Estimates for ideal, clean interfaces

formula & theory & remark & work of separation [J/m²] \\
\hline
CsCl-type YbIn(110)/cubic ZnS(110) junction & ML-predicted r2SCAN+rVV10 & this method failed a lab check: work of separation & 1.4 \\
B20 PdGa(100)/cubic TaN(100) junction & ML-predicted r2SCAN+rVV10 & - & 2.1 \\
AlB2-type ThNi$_{2}$(10$\bar{1}$0)/orthorhombic ZnSb(100) junction & ML-predicted r2SCAN+rVV10 & this method failed a lab check: work of separation & 2.9 \\
F-43m GaP(110) on Pnma Ca2GeO4(010) & ML-predicted r2SCAN+rVV10 & - & 1.1 \\
hexagonal Co(10$\bar{1}$1)/rhombohedral AlF$_{3}$(0001) junction & ML-predicted r2SCAN+rVV10 & this method failed a lab check: work of separation & 0.5 \\
tetragonal FeNi(001)/orthorhombic NiSi(111) junction & ML-predicted r2SCAN+rVV10 & - & 4.4 \\
F-43m GaSb(110) on P42/mnm MgF2(110) & ML-predicted r2SCAN+rVV10 & - & 0.2 \\
P63/mmc TaS2(0001) on P63/mmc MoSe2(0001) & ML-predicted r2SCAN+rVV10 & this method failed a lab check: work of separation & 0.4 \\
rhombohedral CsGeI$_{3}$(11$\bar{2}$0)/cubic Y$_{3}$Al$_{5}$O$_{12}$(110) junction & ML-predicted r2SCAN+rVV10 & - & 0.5 \\
cubic V$_{3}$Ge(100)/cubic LuPd(100) junction & ML-predicted r2SCAN+rVV10 & - & 3.5 \\
P63/mmc WSe2(0001) on P-62m CaAgP(10-10) & ML-predicted r2SCAN+rVV10 & - & 0.6 \\
Nb(110)/Si-terminated V$_{3}$Si(111) & ML-predicted r2SCAN+rVV10 & this method has passed no lab check, and failed one on pairs that react & 4.4 \\
anti-ThCr2Si2-type Gd$_{2}$BiO$_{2}$(001)/cubic SrHg(100) junction & ML-predicted r2SCAN+rVV10 & - & 2.6 \\
CrB-type TaB(111)/wurtzite-derived Zn$_{2}$PN$_{3}$(100) junction & ML-predicted r2SCAN+rVV10 & this method failed a lab check: work of separation & 1.9 \\
tetragonal SnO(001)/spinel ZnRh$_{2}$O$_{4}$(100) junction & ML-predicted r2SCAN+rVV10 & - & 1.4 \\
tetragonal AlInP$_{2}$(100) [zincblende (110)]/tetragonal Dy$_{2}$O$_{2}$Te(103) junction & ML-predicted r2SCAN+rVV10 & - & 1 \\
Im-3m Nb(110) on Fm-3m AgCl(110) & ML-predicted r2SCAN+rVV10 & this method failed a lab check: work of separation & 2.6 \\
cubic Ba$_{3}$SnO(100)/orthorhombic YGe$_{3}$(010) junction & ML-predicted r2SCAN+rVV10 & - & 1.5 \\
α-Pa(110)/CsCl-type HoHg(100) junction & ML-predicted r2SCAN+rVV10 & - & 2.9 \\
hexagonal NiAs(10$\bar{1}$0)/cubic Ge(111) junction & ML-predicted r2SCAN+rVV10 & this method failed a lab check: work of separation & 1.5 \\
hexagonal Mg(10$\bar{1}$1)/cubic NiAl(110) junction & ML-predicted r2SCAN+rVV10 & - & 2 \\
Ga(010)/Ni$_{2}$Si(210) & ML-predicted r2SCAN+rVV10 & this method has passed no lab check, and failed one on pairs that react & 2.7 \\
P-6m2 LiPd(10-10) on Fm-3m PbSe(100) & ML-predicted r2SCAN+rVV10 & this method failed a lab check: work of separation & 1.6 \\
P4/mbm V3B2(110) on R-3m PdCoO2(01-12) & ML-predicted r2SCAN+rVV10 & - & 4.4 \\